Surrogate-model predictions

crystal, theory, remark, work of separation [J/m²]
Fd-3m MgCu2(111) grown on P4/mmm CuAu(001), estimated r²SCAN+rVV10, -, 3.3
Imma BaAg2(011) grown on I41/amd ScVO4(100), estimated r²SCAN+rVV10, this method failed a lab check: work of separation, 1
Pm-3m HoRh(110) grown on P42/mnm SnO2(110), estimated r²SCAN+rVV10, this method failed a lab check: work of separation, 2.9
P63/mmc Cr2AlC(10-10) grown on P-3m1 Ni2In3(01-11), estimated r²SCAN+rVV10, -, 2
P212121 Rb2S5(001) grown on Fm-3m Li3Sb(100), estimated r²SCAN+rVV10, -, 1
I4/mcm CoSn2(101) grown on P4/mmm NbRu(111), estimated r²SCAN+rVV10, -, 3.5
Ta(110) deposited on Pd2Si(0001), estimated r²SCAN+rVV10, "this method has passed no lab check, and failed one on pairs that react", 4.1
Im-3m Cr(110) grown on P63/mmc Cr2AlC(10-10), estimated r²SCAN+rVV10, -, 4
I4/mmm TiGa3(001) grown on Fm-3m Na2Te(111), estimated r²SCAN+rVV10, this method failed a lab check: work of separation, 0.6
P42/mnm RuO2(100) grown on Fd-3m YIr2(110), estimated r²SCAN+rVV10, -, 3.3
R-3m Sr3P2O8(0001) grown on R-3m KPrTe2(0001), estimated r²SCAN+rVV10, -, 0.5
Pm-3m MgAg(100) grown on F-43m GaP(110), estimated r²SCAN+rVV10, this method failed a lab check: work of separation, 1.4
R-3m PdCoO2(01-12) grown on R-3m Tl2O(0001), estimated r²SCAN+rVV10, this method failed a lab check: work of separation, 0.8
P6/mmm YB2(11-20) on P63mc MoN(10-10), estimated r²SCAN+rVV10, -, 3.3
F-43m GaP(111)B grown on Fd-3m Ge(111), estimated r²SCAN+rVV10, -, 1.8
R32 Ni3Se2(10-11) grown on Fdd2 Sr3P4(100), estimated r²SCAN+rVV10, this method failed a lab check: work of separation, 1.2
P63/mmc CaIn2P2(10-10) grown on F-43m TiCoSb(110), estimated r²SCAN+rVV10, -, 1.4
I41/amd YSi2(001) grown on P4/mmm PdHg(101), estimated r²SCAN+rVV10, -, 2.2
P4/nmm HfSiS(001) grown on R-3c InF3(10-14), estimated r²SCAN+rVV10, this method failed a lab check: work of separation, 1.3
P6/mmm YSi2(10-10) on P-421m BaTe3(001), estimated r²SCAN+rVV10, this method failed a lab check: work of separation, 0.9
R-3m PdCoO2(01-15) grown on P4/mmm MnPt(110), estimated r²SCAN+rVV10, -, 3
P-3m1 Ta2C(0001) grown on P63/mmc MoSe2(0001), estimated r²SCAN+rVV10, this method failed a lab check: work of separation, 1.5
Al(001) on TaN-ended TaN(10−11) (tungsten carbide structure), estimated r²SCAN+rVV10, "this method has passed no lab check, and failed one on pairs that react", 3
Fd-3m LuRh2(111) on P63/mmc Zr2InN(0001), estimated r²SCAN+rVV10, -, 4.8
Cmmm Ta5B6(010) grown on Cmcm HfGe2(021), estimated r²SCAN+rVV10, -, 3.1
Ga(010) on Li2SiO3(100) (lithium metasilicate structure), estimated r²SCAN+rVV10, this method failed a lab check: a work of adhesion's change between two substrates, 0.3
P6/mmm YGa2(10-11) grown on P63/mmc ZrNi3(10-10), estimated r²SCAN+rVV10, -, 3.3
Pb(001) deposited on CaSnO3(001), estimated r²SCAN+rVV10, this method failed a lab check: a work of adhesion's change between two substrates, 0.7
Fm-3m ThP(100) grown on I4/mcm Hf2Si(101), estimated r²SCAN+rVV10, -, 2.4
P4/nmm NdOCl(001) grown on I-42d ZnSiAs2(110), estimated r²SCAN+rVV10, -, 0.3
Al(001) on ScB2(10−11) (aluminium diboride structure), estimated r²SCAN+rVV10, "this method has passed no lab check, and failed one on pairs that react", 2.5
P4/nmm InBi(102) grown on Cm ScAl3N4(010) [wurtzite (11-20)], estimated r²SCAN+rVV10, this method failed a lab check: work of separation, 0.8